Surrogate-model predictions

Task: estimate the estimated r2SCAN+rVV10 result for the V<sub>3</sub>B<sub>2</sub>(201)/Co<sub>2</sub>MnSi(110) interface.
Answer: ideal work of separation (W<sub>sep</sub>) 4.99 J m-2

Q: What does estimated r2SCAN+rVV10 give for the HoTe(100)/Cu<sub>2</sub>GeTe<sub>3</sub>(010) interface?
A: The ideal work of separation (W<sub>sep</sub>) is 0.81 J m-2.